Machine-learning estimates, not calculations

With ML-predicted r²SCAN+rVV10, we obtain for a MoGe2(100)/ScAs(100) stack a work of separation of 1.3 J/m^2. With ML-predicted r²SCAN+rVV10, we obtain for P63/mmc Hf(0001) on P6/mmm VB2(10-11) a work of separation of 5 J/m^2. With ML-predicted r²SCAN+rVV10, we obtain for a TiSb2(110)/CaSO4(001) stack (remark: this method failed a lab check: work of separation) a work of separation of 0.5 J/m^2. With ML-predicted r²SCAN+rVV10, we obtain for a LaMg3(100)/Ir3Si4(100) stack a work of separation of 2.9 J/m^2. Calculations on a ScAl3(110)/YIr2(100) stack with ML-predicted r²SCAN+rVV10 yield a work of separation of 3.8 J/m^2. With ML-predicted r²SCAN+rVV10, we obtain for a cubic ZnS(100)/YTaO4(001) stack a work of separation of 1.2 J/m^2. Calculations on Co(0001) on Si3N4(10−10) (α-silicon nitride structure) with ML-predicted r²SCAN+rVV10 (remark: this method failed its lab check) yield a work of separation of 2.5 J/m^2. With ML-predicted r²SCAN+rVV10, we obtain for a LaRu2(111)/Fe3Si(100) stack a work of separation of 3.1 J/m^2. Calculations on F-43m CdTe(111)A on Pnnm InS(010) with ML-predicted r²SCAN+rVV10 yield a work of separation of 0.7 J/m^2. With ML-predicted r²SCAN+rVV10, we obtain for a HoHg(110)/Nb5B6(010) stack a work of separation of 3.2 J/m^2. With ML-predicted r²SCAN+rVV10, we obtain for Pt(001) on BaSO4(100) (baryte structure) (remark: this method failed a lab check: a work of adhesion's change between two substrates) a work of separation of 0.5 J/m^2. With ML-predicted r²SCAN+rVV10, we obtain for an AgAuF4(100)/SiO2(001) [P41212] stack a work of separation of 1.9 J/m^2. Calculations on a Ta4AlC3(0001)/GdScO3(110) stack with ML-predicted r²SCAN+rVV10 (remark: this method failed a lab check: work of separation) yield a work of separation of 2.2 J/m^2. Calculations on a Cu3Ge(001)/V(110) stack with ML-predicted r²SCAN+rVV10 yield a work of separation of 3.8 J/m^2. With ML-predicted r²SCAN+rVV10, we obtain for a MgPd(110)/CrB4(100) stack a work of separation of 3.1 J/m^2. Calculations on a Hf3Te2(001)/SrZnF4(001) stack with ML-predicted r²SCAN+rVV10 (remark: this method failed a lab check: work of separation) yield a work of separation of 0.4 J/m^2. With ML-predicted r²SCAN+rVV10, we obtain for an Au(111)/CaH2(011) stack (remark: this method failed a lab check: work of separation) a work of separation of 1.2 J/m^2. Calculations on Pnnm PtGe2(101) on Cmcm NiB(010) with ML-predicted r²SCAN+rVV10 yield a work of separation of 2.2 J/m^2. Calculations on a film of Be(0001) on MoSi-terminated Mo3Si(001) (A15 type) with ML-predicted r²SCAN+rVV10 (remark: this method has passed no lab check, and failed one on pairs that react) yield a work of separation of 3.3 J/m^2. With ML-predicted r²SCAN+rVV10, we obtain for a Ta3AlC2(0001)/PdTe(0001) stack a work of separation of 3.5 J/m^2. Calculations on Pm-3m LaPb3(110) on P63/mmc Co(0001) with ML-predicted r²SCAN+rVV10 yield a work of separation of 2.3 J/m^2. With ML-predicted r²SCAN+rVV10, we obtain for Pm-3m TaIr3(100) on Fd-3m ZrMo2(111) a work of separation of 6 J/m^2. With ML-predicted r²SCAN+rVV10, we obtain for a NbAu2(11-20)/Ag2BaGeS4(100) stack (remark: this method failed a lab check: work of separation) a work of separation of 1.7 J/m^2. Calculations on a MoP(0001)/BaSe(100) stack with ML-predicted r²SCAN+rVV10 (remark: this method failed a lab check: work of separation) yield a work of separation of 1.5 J/m^2.